Estimates, from a fitted model

ML-estimated band-gap energy [electron volts]
LiV2I3O13: 2.38
Cs2Hg3Sn2S8: 2.60
Na6MgO4: 3.80
PtCuO2: 1.26
In₅S₆: 0.80
Zn₃YbP₇O₂₂: 4.68
Ca₀.₉₇Cr₀.₀₅₉₄In₁.₉₂₀₆O₄: 3.80
Tm₀.₀₅Ir₀.₉₅S₂: 0.94
germanous oxide (GeO): 1.97
Ga₄V₃Na₃Ge₅Te₅: 0.74
KEuGeTe4: 1.04
Rb2LiFeCl6: 2.28
Cu₁.₉Mg₀.₁O: 2.47
Na₁.₉₆K₀.₀₄O₂: 3.11
Cd₇Ba₂O₁₄: 2.59
YCsSiS₄: 3.76
Al1.07Ga0.93O3: 6.32
As0.4Si0.6S: 2.30
Cs2LiNiCl6: 1.98
SmKSe₂: 2.95
KLu₀.₈Ga₀.₂S₂: 3.54
NaLa4TlO8: 3.45
Eu₀.₉Sr₀.₁BS₃O₁₂ (space group C2/c): 3.48
Sc₂BaTe₄: 0.99
ZnHg2.85Pb0.15O2Br4: 2.60
FeSbSe₃O₉: 2.65
Mg₂.₅₅Sr₀.₄₅AsN: 1.48
LaVN₀.₁₆O₃.₈₄ (space group I4₁/amd): 3.20
Fe₀.₅₇Co₀.₄₃Se: 0.75
La3LiO5 (space group Pna21): 5.33
Mg₀.₉₆Zn₀.₀₄F₂: 11.78
CdTlAsS₃: 2.19